The ML-estimated Young's modulus exhibited by As2CdNi2Zr is 110 GPa.